Machine-learning estimates, not calculations

Crystal, Symmetry, Case, Theory, Result
monoclinic ZrO2, P21/c, Y on Zr's site next to interstitial O, surrogate HSE06, binding energy (positive if they attract) (between neutral defects) 1.01 eV
zinc-blende GaAs, F-43m, C on As's site next to Na on Ga's site, ML-HSE06, binding energy (positive if they attract) (Fermi level at mid-gap) -0.31 eV